# Output of a DFT surrogate for real and hypothetical materials

| Compound | Symmetry | Case | Method | Remark | Result |
|---|---|---|---|---|---|
| orthorhombic YCrCo4 (010) | Pbam, No. 55 | - | ML-r2SCAN | - | work function Φ 3.80 eV |
| orthorhombic BaTe2O6 | Cmcm, No. 63 | at 300 K | ML-r2SCAN | - | isotope-pure lattice thermal conductivity (LTC) 1.73 W/(m K) |
| Si35Sb23S42 glass | - | - | ML-r²SCAN+D3 | a learned potential made the glass | formation energy per atom -0.29 eV atom⁻¹ |
| YIr2 on AlGaN2(0001) | - | - | ML-r²SCAN with HSE06 band edges | this method failed a lab check | electron injection barrier 1.55 eV |
| orthorhombic strontium tellurate | Pbcn, No. 60 | - | ML-r²SCANh | - | static dielectric constant κ 8.7 |
| cubic TiIr3 (100)/cubic NaBr (100) interface, coincidence cell 3 | - | - | ML-r²SCAN+rVV10 with HSE06 band edges | this method failed a lab check | electron injection barrier 1.66 eV |
| amorphous HfO2 covered by CdZr | - | - | ML-r2SCAN | a learned potential made the glass; this method failed a lab check | metal gate effective work function 3.54 eV |
| LiAgMo2 | Fd-3m | - | ML-r2SCAN | - | plasma energy ħω_p 3.92 eV |
| rhombohedral Sb2Te2Se (0001)/rhombohedral KErTe2 (0001) junction | - | - | ML-r²SCAN+rVV10 | this method failed a lab check | separation work 0.28 J m-2 |
| monoclinic CaMo2O4(SbO4)2 (010) | P21/c, No. 14 | - | ML-r2SCAN | - | E_vac − E_VBM 8.17 eV |
| Mn7AlO2 | P4/mmm | - | ML-r2SCAN | - | predicted energy gap 0.00 eV |
| tetragonal Mn3Ga | P4mm, No. 99 | - | ML-r2SCAN | - | formation enthalpy -0.14 eV atom⁻¹ |